{"compound": "NiHg8Al2", "space_group": "P-1", "method": "ML-r²SCAN", "cohesion energy calculated with SO coupling [eV/atom]": 1.68}
{"compound": "Mg16In12Fe3Pt", "space_group": "P42, #77", "method": "ML-r²SCAN", "cohesion energy calculated with SO coupling [eV/atom]": 2.41}
{"compound": "LaAs9Sn2", "space_group": "P4/mmm, #123", "method": "ML-r²SCAN", "cohesion energy calculated with SO coupling [eV/atom]": 3.19}
{"compound": "Ti2PTe2", "space_group": "P-3m1, #164", "method": "ML-r2SCAN+rVV10", "cohesion energy calculated with SO coupling [eV/atom]": 4.58}
{"compound": "Ir2LiAs4", "space_group": "C2/m, #12", "method": "ML-r²SCAN", "cohesion energy calculated with SO coupling [eV/atom]": 4.10}
{"compound": "Th2Zr15Co12Ni2Pt3", "space_group": "P21/m, #11", "method": "ML-r²SCAN", "cohesion energy calculated with SO coupling [eV/atom]": 5.57}
{"compound": "Ga10Ni3Ir9Pt2", "space_group": "R-3m, #166", "method": "ML-r²SCAN", "cohesion energy calculated with SO coupling [eV/atom]": 4.94}
{"compound": "Mg2Ga3Hf2B4", "space_group": "Fmmm, #69", "method": "ML-r²SCAN", "cohesion energy calculated with SO coupling [eV/atom]": 4.79}
{"compound": "CaIrAl2", "space_group": "Immm, #71", "method": "ML-r²SCAN", "cohesion energy calculated with SO coupling [eV/atom]": 4.65}
{"compound": "BaS2O6", "space_group": "Fddd, #70", "method": "ML-r²SCAN", "cohesion energy calculated with SO coupling [eV/atom]": 4.73}
{"compound": "Hf8CrNi16Ir16Au3", "space_group": "I4/mmm, #139", "method": "ML-r²SCAN", "cohesion energy calculated with SO coupling [eV/atom]": 5.93}
{"compound": "Ti36Pd22Pt14Au3", "space_group": "P-3m1", "method": "ML-r²SCAN", "cohesion energy calculated with SO coupling [eV/atom]": 5.28}
{"compound": "SrLa2Bi3", "space_group": "P-3m1", "method": "ML-r2SCAN+rVV10", "cohesion energy calculated with SO coupling [eV/atom]": 3.85}
{"compound": "WRh2Zn", "space_group": "P4/mmm", "method": "ML-r²SCAN", "cohesion energy calculated with SO coupling [eV/atom]": 5.22}
{"compound": "ScTaCr2", "space_group": "P4/mmm, #123", "method": "ML-r²SCAN", "cohesion energy calculated with SO coupling [eV/atom]": 4.52}
{"compound": "Ca3Ni2Sb2O4", "space_group": "Fmmm, #69", "method": "ML-r2SCAN+rVV10", "cohesion energy calculated with SO coupling [eV/atom]": 4.94}
{"compound": "MgZrPtZn", "space_group": "F-43m", "method": "ML-r²SCAN", "cohesion energy calculated with SO coupling [eV/atom]": 4.16}
{"compound": "NiGe2Pt4Rh12Au3", "space_group": "Cmmm, #65", "method": "ML-r²SCAN", "cohesion energy calculated with SO coupling [eV/atom]": 4.90}
{"compound": "Nb3AuC", "space_group": "Ima2, #46", "method": "ML-r2SCAN+rVV10", "cohesion energy calculated with SO coupling [eV/atom]": 6.62}
{"compound": "ScPt6Ga12", "space_group": "R-3, #148", "method": "ML-r²SCAN", "cohesion energy calculated with SO coupling [eV/atom]": 4.24}
{"compound": "Mg8Te2Si", "space_group": "C2/m, #12", "method": "ML-r²SCAN", "cohesion energy calculated with SO coupling [eV/atom]": 2.30}
{"compound": "AgTaO2F2", "space_group": "P21/m, #11", "method": "ML-r²SCAN", "cohesion energy calculated with SO coupling [eV/atom]": 5.58}
{"compound": "Sr2PdBi", "space_group": "Pmma, #51", "method": "ML-r²SCAN", "cohesion energy calculated with SO coupling [eV/atom]": 3.16}
{"compound": "LaTaAsPSeO12", "space_group": "Imm2", "method": "ML-r²SCAN", "cohesion energy calculated with SO coupling [eV/atom]": 5.33}
{"compound": "Cd4TeSeS2", "space_group": "I-42m, #121", "method": "ML-r2SCAN+rVV10", "cohesion energy calculated with SO coupling [eV/atom]": 2.70}
{"compound": "Sc7Sn2B10N", "space_group": "R3m", "method": "ML-r²SCAN", "cohesion energy calculated with SO coupling [eV/atom]": 5.98}
{"compound": "Rh3Zn3Pt", "space_group": "R-3", "method": "ML-r²SCAN", "cohesion energy calculated with SO coupling [eV/atom]": 3.94}
{"compound": "V6RhCu", "space_group": "Pm-3", "method": "ML-r²SCAN", "cohesion energy calculated with SO coupling [eV/atom]": 4.80}
{"compound": "Y2IrGe2", "space_group": "C2/m, #12", "method": "ML-r²SCAN", "cohesion energy calculated with SO coupling [eV/atom]": 5.43}
{"compound": "Rb2Co2SnS6", "space_group": "C2/m", "method": "ML-r2SCAN+rVV10", "cohesion energy calculated with SO coupling [eV/atom]": 3.83}
{"compound": "SrIrInSn", "space_group": "Cmc21, #36", "method": "ML-r²SCAN", "cohesion energy calculated with SO coupling [eV/atom]": 3.92}
{"compound": "Zr2Fe6Co3IrPd6N", "space_group": "P21/m, #11", "method": "ML-r²SCAN", "cohesion energy calculated with SO coupling [eV/atom]": 4.98}